In place of calculations or measurements, all entries below give a machine-learned model's estimate of what the named method would yield. Some random noise has been added.

Density functional theory with ML-DFT-HSE06 puts the binding energy (neutral defects, energy cost of separating the pair) for the Hᵢ-Pdᵢ complex in boron nitride (#216) at 3.2 eV.
For reference, the ML-DFT-r2SCAN interface segregation energy (referenced to the dopant inside the semiconductor, negative if the best interface site attracts it) for ruthenium at an interstitial site in the interfacial region of In/SiGe (100) (remark: an idealized interface) is -1.27 eV.
Turning to the P_O-H_O complex in magnesia, the ML-DFT-HSE06 binding energy (isolated defects minus complex) for neutral defects amounts to 1.41 eV.
Result for TaN (001) (rock salt structure) covered first with phosphorus at 2/3 monolayer coverage and then with Na (110) (remark: this method has passed no lab check, and failed one on pairs that react), ML-r²SCAN+rVV10 level, relaxed interfacial work of separation: 0.9 J/m^2.
Modelling a silicon-for-boron substitution next to an aluminum interstitial defect in h-BN (No. 194) with ML-DFT-HSE06, one finds that the binding energy (positive if they attract) (between neutral defects) is 3.0 eV.
For reference, the ML-DFT-r2SCAN interfacial segregation energy (energy at the preferred interface site, taking the semiconductor interior as zero) for the Se_Si substitutional defect at the junction of CaPb3 and Si (100) (remark: an idealized interface) is -2.2 eV.
With exchange and correlation described by ML-DFT-r2SCAN, the work of separation (relaxed separated slabs minus the joined interface, per unit area, with the impurity on its preferred side) for the Cu (111)/Li2SiO3 (100) (lithium metasilicate structure) interface after the addition of carbon at an areal density of 5.4 nm^-2 (remark: not checked against measurements) is about 0.21 J/m^2.
Density functional theory with ML-DFT-HSE06 puts the binding energy (positive if they attract) (between neutral defects) for an oxygen–ruthenium defect pair (O_i–Ru_i) in cubic BAs (F-43m) at about 0.7 eV.
Q: What is the ML-DFT-r2SCAN relaxed adhesion energy (work per area to split the interface, minimized over which surface keeps the impurity) for Au (111) deposited over 8.9e14 sulfur atoms per square centimetre on Si-terminated La2SiO5 (010) (X1 oxyorthosilicate structure) (remark: not checked against measurements)? A: 0.0 J/m^2.
This section concerns one selenium atom in place of a host Si atom at an interface site in the Y2Au/Si (100) stack (remark: an idealized interface), whose solute segregation energy (energy with the dopant at its preferred interface site less that with it in the semiconductor) in ML-DFT-r2SCAN is -4.3 eV.
If you need the capture energy (drop in energy on adding one neutral interstitial to the neutral cluster) for an extra vanadium atom between lattice sites added to a vacancy decorated with four Te on adjacent substitutional sites in diamond-cubic Ge (Fd-3m), ML-DFT-HSE06 gives 1.0 eV.
The entry for a layer of Ag (001) on a substrate of Ga2O3 (100) (β-gallia structure) with zirconium at a coverage of 0.44 ML sandwiched between them (remark: not checked against measurements) records the ML-DFT-r2SCAN relaxed interfacial work of separation as about 1.3 J/m^2.
In this work, the relaxed work of separation (cost per unit area of detaching the film, with the impurity on the more favourable face) for an overlayer of Nb (110) on LaOCl (001) (matlockite structure) with oxygen at 5.9 atoms per nm² at the buried interface (remark: not checked against measurements) at the ML-DFT-r2SCAN level is 0.74 J/m^2.
